These calculated values have been blurred a little, so none is exact

1. fluorite-type CaF2 [Fm-3m], interstitial vanadium diffusion, charge state +3, unpaired electrons: 2: approximate HSE (remark: r2SCAN's barrier changed by -0.44 eV from the smaller supercell to the larger, so it may not be converged in the cell's size) migration barrier (in all three dimensions) 2.3 eV
2. diamond cubic Si [Fd-3m], Au on Si's site next to C on Si's site: approximate HSE (remark: at or just beyond a band edge in HSE06) transition level above valence band (-1/-2) 1.12 eV
3. α-Al2O3 [R-3c], La on Al's site next to Ti on Al's site: approximate HSE transition level above valence band (-1/-2) 7.93 eV
4. InGaZnO4 [P2/m], N-F pair (N(O)–F(O)), ordered alloy phase: approximate HSE (remark: F_O–N_O(+4) may not be converged; the host may rearrange around N_O(+3); N_O(+3) may not be converged) binding energy (positive if they attract) (F_O(+1) + N_O(+3) → F_O–N_O(+4)) -1.36 eV
5. 3C-SiC [F-43m], B-B pair (B(Si)–B(Si)): approximate HSE transition level above valence band (-1/-2) 1.51 eV
6. C [Fd-3m], P on C's site next to P on C's site: approximate HSE (remark: P_C–P_C(0) has rearranged away from the named sites; the host may rearrange around P_C–P_C(0); P_C–P_C(-1) has rearranged away from the named sites; the host may rearrange around P_C–P_C(-1)) transition level above valence band (0/-1) 3.95 eV
7. monoclinic HfO2, H-Sc pair (H(i)–Sc(Hf)): approximate HSE binding energy (positive if they attract) (Sc_Hf(-1) + H_i(-1) → Sc_Hf–H_i(-2)) -0.41 eV
8. quartz (SiO2) [P3221], H-Zr pair (H(i)–Zr(Si)): approximate HSE binding energy (positive if they attract) (Fermi level at the valence band's top) 0.07 eV
9. beta-Ga2O3, Ti-Cl pair (Ti(Ga)–Cl(O)): approximate HSE transition level above valence band (+2/+1) 2.43 eV
10. cubic Sc2O3 [Ia-3], vacancy-Zr pair (V(O)–Zr(Sc)): approximate HSE binding energy (positive if they attract) (Zr_Sc(+1) + v_O(0) → Zr_Sc–v_O(+1)) 0.83 eV
11. 2H-MoS2, Se-Cl pair (Se(S)–Cl(S)): approximate HSE (remark: Cl_S–Se_S(0) has its parts in two layers) transition level below conduction band (+1/0) -0.21 eV
12. zinc-blende GaSb, Zn-Te pair (Zn(Ga)–Te(Sb)): approximate HSE binding energy (positive if they attract) (between neutral defects) 1.13 eV
13. h-BN [P63/mmc], C on N's site next to a vacancy of B: approximate HSE (remark: C_N–v_B(-3) may not be converged; C_N–v_B can rearrange into a lower defect; v_B can rearrange into a lower defect) binding energy (positive if they attract) (C_N(-1) + v_B(-2) → C_N–v_B(-3)) -0.76 eV
14. zircon-type ZrSiO4 [I41/amd], interstitial C (C(i)) diffusion, charge state -2: approximate HSE migration barrier (along [1 0 0]) 1.43 eV
15. wurtzite AlN, Zr-O pair (Zr(Al)–O(N)): approximate HSE binding energy (positive if they attract) (Fermi level at the conduction band's bottom) 1.33 eV
16. InP [F-43m], B migration by the vacancy mechanism, zinc-blende, on In's site, paired with a vacancy of In, charge -3: approximate HSE migration barrier (in all three dimensions) 2.7 eV
17. cubic Y2O3 [Ia-3], Al on Y's site next to a vacancy of O: approximate HSE transition level above valence band (+2/+1) 3.18 eV
18. diamond-cubic Ge [Fd-3m], vacancy-assisted diffusion of substitutional N on Ge sites, charge state -2, unpaired electrons: 1: approximate HSE (remark: The search reached its limit of time before it had tried every likely hop, so a lower path is likelier than usual; r2SCAN's barrier changed by +0.30 eV from the smaller supercell to the larger, so it may not be converged in the cell's size; At the lowest form or the saddle a carrier is only weakly bound, and spreads over much of the supercell) migration barrier (in all three dimensions) 2.37 eV
19. c-In2O3, vacancy-Mg pair (V(In)–Mg(In)): approximate HSE binding energy (positive if they attract) (Fermi level at mid-gap) 0.75 eV
20. zinc-blende GaAs [F-43m], S-B pair (S(As)–B(Ga)): approximate HSE binding energy (positive if they attract) (B_Ga(0) + S_As(+1) → B_Ga–S_As(+1)) -0.4 eV
21. rock-salt MgO, vacancy-Sc pair (V(O)–Sc(Mg)): approximate HSE (remark: at or just beyond a band edge in HSE06) transition level above valence band (0/-1) 6.4 eV
22. hexagonal La2O3, H-Ge pair (H(i)–Ge(La)): approximate HSE (remark: the host may rearrange around Ge_La–H_i(0)) transition level above valence band (+2/0) 3.71 eV
23. zinc-blende CdTe, vacancy-As pair (V(Cd)–As(Te)): approximate HSE (remark: the host may rearrange around As_Te–v_Cd(-1); As_Te–v_Cd can rearrange into a lower defect) transition level below conduction band (-1/-2) 0.44 eV
24. BeO [P63mc], Si migration by the interstitial mechanism, wurtzite, charge 0: approximate r²SCAN (remark: The test that the top is a first-order saddle didn't settle) migration barrier (within the (0 0 1) plane) 0.91 eV
25. CuAu-I ordered InGaAs2 [P-4m2], H-H pair (H(i)–H(i)), ordered alloy phase: approximate HSE binding energy (positive if they attract) (H_i(+1) + H_i(+1) + 2 e⁻ → H_i–H_i(0)) 1.19 eV
26. HfZrO4 [Pc], vacancy-F pair (V(O)–F(O)), ordered alloy phase: approximate HSE binding energy (positive if they attract) (F_O(+1) + v_O(+2) → F_O–v_O(+3)) -0.42 eV
27. β-Si3N4 [P63/m], H-vacancy pair (H(i)–V(N)): approximate HSE (remark: the host may rearrange around v_N–H_i(0)) binding energy (positive if they attract) (between neutral defects) 3.66 eV
28. B4 ZnO, vacancy-Cu pair (V(O)–Cu(Zn)): approximate HSE binding energy (positive if they attract) (Cu_Zn(0) + v_O(0) + e⁻ → Cu_Zn–v_O(-1)) 0.9 eV
29. HfSiO4 [I41/amd], P-La pair (P(Si)–La(Hf)): approximate HSE binding energy (positive if they attract) (La_Hf(0) + P_Si(+1) → La_Hf–P_Si(+1)) 0.1 eV
30. rutile SnO2 [P42/mnm], N-F pair (N(O)–F(O)): approximate HSE (remark: F_O–N_O(+6) can rearrange into a lower defect; F_O–N_O(+6) may not be converged; F_O–N_O(+5) may not be converged; the host may rearrange around F_O–N_O(+5); the host may rearrange around F_O–N_O(+6)) transition level above valence band (+6/+5) 0.12 eV
31. zinc-blende SiGe [F-43m], vacancy-As pair (V(Ge)–As(Si)), ordered alloy phase: approximate HSE (remark: As_Si–v_Ge(-1) can rearrange into a lower defect; As_Si–v_Ge(-2) can rearrange into a lower defect) transition level above valence band (-1/-2) 0.34 eV
32. zinc-blende GaP, Cd-Cd pair (Cd(Ga)–Cd(Ga)): approximate HSE binding energy (positive if they attract) (Cd_Ga(-1) + Cd_Ga(-1) + h⁺ → Cd_Ga–Cd_Ga(-1)) 0.08 eV